Approximate values: calculated results with some random noise added.

Evaluating the metastable ε(+/0) − E_v for the complex formed by a C atom occupying an O lattice site and a W atom occupying a Hf lattice site in monoclinic hafnia (remark: C_O–W_Hf can rearrange into a lower defect) with approximate r²SCAN gives 0.99 eV.
For the complex formed by a substitutional P impurity and the C self-interstitial in cubic carbon (Fd-3m, No. 227) (remark: P_C–C_i(0) is lower with its parts further apart; the host may rearrange around P_C–C_i(-1)), the metastable ε(0/-) − E_v at the approximate HSE level of theory is about 1.33 eV.
Within approximate HSE, the metastable ε(2+/+) − E_v for the complex formed by an O atom occupying a N lattice site and an interstitial H atom in wurtzite aluminum nitride (P63mc, No. 186) comes to 3.92 eV.
In approximate r²SCAN, the metastable ε(-/2-) − E_v associated with the complex formed by a Be atom occupying a B lattice site and an interstitial H atom in zinc-blende boron nitride is about 3.7 eV.
As for the complex formed by a Zn atom occupying a Ga lattice site and an As-site vacancy in ZB gallium(III) arsenide, the metastable ε(0/-) − E_v with approximate r²SCAN comes out at 1.24 eV.
Question: For an oxygen divacancy in alpha-quartz silicon dioxide (P3221, No. 154), what is the metastable ε(+/0) − E_v in approximate HSE? Answer: 2.18 eV.
